Learned estimates of DFT results for materials that may not exist

compound & method & remark & Schottky barrier to the conduction band [eV] \\
\hline
Nb4O5(100) [P42/nmc]/BaI2(100) [Pnma] & ML-r2SCAN+rVV10 with HSE06 band edges & this method failed a lab check & 1.2 \\
Co2MnSi(111) [Fm-3m]/V2O5(001) [P21/m] & ML-r2SCAN+rVV10 with HSE06 band edges & this method failed a lab check & 0.3 \\
I4/mmm In(101) on R-3 Ba2BiSbO6(11-20) & ML-r2SCAN+rVV10 with HSE06 band edges & this method failed a lab check & 0.8 \\
MgAu(100) [Pm-3m]/ZrS2(0001) [P-3m1] & ML-r2SCAN+rVV10 with HSE06 band edges & this method failed a lab check & 0.2 \\
NiGe(101) [Pnma]/GeF3(100) [Fm-3m] & ML-r2SCAN+rVV10 with HSE06 band edges & this method failed a lab check & 1.7 \\
NbN(10-10) [P-6m2]/La2Pd2O5(110) [P42/m] & ML-r2SCAN+rVV10 with HSE06 band edges & this method failed a lab check & 1.4 \\
NbAs2(001) [C2/m]/AgIn5Se8(001) [P-42m] & ML-r2SCAN+rVV10 with HSE06 band edges & this method failed a lab check & 0.3 \\
Fm-3m Au(111) on R-3c ScBO3(10-14) & ML-r2SCAN+rVV10 with HSE06 band edges & this method failed a lab check & 2.8 \\
BaMoO3(100) [Pm-3m]/PbBi2S4(001) [Pnma] & ML-r2SCAN+rVV10 with HSE06 band edges & this method failed a lab check & -0.4 \\
Pd(100) [Fm-3m]/MgGeN2(100) [Pna21] & ML-r2SCAN+rVV10 with HSE06 band edges & this method failed a lab check & 2.3 \\
MgAg(100) [Pm-3m]/ScAlO3(001) [Pnma] & ML-r2SCAN+rVV10 with HSE06 band edges & this method failed a lab check & 1.9 \\
ScS(100) [Fm-3m]/BiAlO3(11-20) [R3c] & ML-r2SCAN+rVV10 with HSE06 band edges & this method failed a lab check & 0.4 \\